1. BaCuScS3 [No. 63], substitutional Zn impurity at the Sc site: ML-r2SCAN with HSE06 band edges (remark: further charges may be stable) acceptor ionization energy (0/1-) 0.12 eV
2. Bi3Sb2AsO12 [No. 60], As on the Bi site: ML-r2SCAN with HSE06 band edges (remark: further charges may be stable) acceptor ionization energy (0/1-) 2.95 eV
3. Cu2CdGeTe2S2 [No. 5], substitutional Al impurity at the Ge site: ML-DFT-HSE06 (remark: further charges may be stable) acceptor ionization energy (0/1-) 0.05 eV
4. Y3ScO6 [No. 36], O vacancy: ML-r2SCAN with HSE06 band edges (remark: further charges may be stable) acceptor ionization energy (0/1-) 4.95 eV
5. CdZn3Se4 [No. 215], substitutional N impurity at the Se site: ML-DFT-HSE06 (remark: further charges may be stable) acceptor ionization energy (0/1-) 0.11 eV
6. Bi6HfO8(PO4)2 [No. 5], substitutional N impurity at the O site: ML-r2SCAN with HSE06 band edges (remark: further charges may be stable) acceptor ionization energy (0/1-) 1.33 eV
7. ZnCN2 [I-42d], Cr on Zn's site: ML-DD-RSH-CAM (remark: further charges may be stable) acceptor ionization energy (0/1-) 4.83 eV
8. SrWO4 [P4/nbm], interstitial H: ML-DD-RSH-CAM (remark: further charges may be stable) acceptor ionization energy (0/1-) 5.96 eV
9. CaGeSiO5 [C2/c], Al on Ge's site: ML-r2SCAN with HSE06 band edges (remark: further charges may be stable) acceptor ionization energy (0/1-) 1.58 eV
10. PtHfO4 [No. 62], O vacancy: ML-r2SCAN with HSE06 band edges (remark: further charges may be stable) acceptor ionization energy (0/1-) 2.10 eV
11. Li20Mg2Zn3As6P4 [No. 14], P vacancy: ML-DD-RSH-CAM (remark: further charges may be stable) acceptor ionization energy (0/1-) 1.96 eV
12. CdS [No. 225], substitutional Li impurity at the Cd site: ML-DFT-HSE06 (remark: further charges may be stable) acceptor ionization energy (0/1-) 0.07 eV
13. MgAlCO4F [No. 15], O on the F site: ML-r2SCAN with HSE06 band edges (remark: further charges may be stable) acceptor ionization energy (0/1-) 2.97 eV
14. Ba2CdTe3 [Pnma], Te on Cd's site: ML-r2SCAN with HSE06 band edges (remark: further charges may be stable) acceptor ionization energy (0/1-) 1.32 eV
15. Ta2Te9 [No. 2], substitutional O impurity at the Te site: ML-r2SCAN+rVV10 with HSE06 band edges (remark: further charges may be stable) acceptor ionization energy (0/1-) 0.56 eV
16. BeSe [No. 216], substitutional Mn impurity at the Be site: ML-DFT-HSE06 (remark: further charges may be stable) acceptor ionization energy (0/1-) 3.35 eV